Output of a DFT surrogate (not calculations):

[ML-r2SCAN+rVV10] non-crystalline Zr14.1Si11.5Sr11.5O62.8 (remark: a learned potential made the glass): mass density = 4.20 g/cm³
[ML-r2SCAN and r2SCAN+rVV10] SrAgScSe2S (Cmcm, no. 63): static dielectric constant = 20.8
[ML-r2SCAN+rVV10, averaged at 300 K] C6H16Cl2N2O3 (P21): ⟨mh*⟩ = 11.7 m₀
[ML-r2SCAN+rVV10 with HSE06 band edges] Hf(0001) in contact with KBr(110): φBn = 1.23 eV
[ML-r2SCAN+rVV10] P-62m CaP(10-10) grown on P63/m Si3N4(10-10) (remark: this method failed a lab check): work of separation W_sep = 2.50 J/m²
[ML-DFT (r2SCAN)] TiB2 on GaAs(110): interface energy E_int = 2.12 J/m²
[ML-HSE06 + SOC] AlPSb (56.25% Sb)/SiGe (59.375% Ge) interface, coherently strained to (001)-oriented Al0.4375Ga0.5625As (remark: this method failed a lab check): valence band offset ΔEv (positive if lower in Si0.40625Ge0.59375) = -0.18 eV
[ML-r2SCAN+rVV10 with HSE06 band edges] P-3m1 Ta2C(01-11) on a P63/mmc MoTe2(0001) substrate (remark: this method failed a lab check): φBn = 0.35 eV
[ML-hybrid DFT (HSE06)] Ba3YW2O9 (P21/m, no. 11): estimated band gap = 0.74 eV
[ML-DFT (r2SCAN)] face-centered cubic aluminum, isolated Mn impurity: enthalpy of dissolution of the solute from its elemental form = -0.61 eV
[ML-r2SCANh] Tm2ZnAg2Se5 (P21212, no. 18) (remark: without LO-TO splitting): highest optical phonon frequency at Γ = 233 cm^-1
[ML-r2SCAN+rVV10] SrZnS2 (P4/mbm, no. 127), neutral strontium vacancy (V_Sr), Sr-rich: defect formation energy = 6.65 eV
[ML-r2SCAN+rVV10] P-4m2 AlInAs2(001) [zincblende (100)] grown on P63/mmc TlInS2(0001) (remark: this method failed a lab check): work of separation W_sep = 0.41 J/m²
[ML-r2SCAN+rVV10 with HSE06 band edges] P21 HfZrO4(001) [ferroelectric hafnia (100)] deposited on Fd-3m MgAl2O4(100): valence band offset ΔEv (positive if lower in MgAl2O4) = 0.59 eV
[an ML model of the study of adsorption in HSE06 (starting from r2SCAN+rVV10's structures)] LaFeRhSi2(101) surface (P4/nmm, no. 129): CO adsorption energy (HSE06) = -1.98 eV
[ML-r2SCAN+U+rVV10] Cu2GeO4 (Fd-3m, no. 227): incompressibility = 188 GPa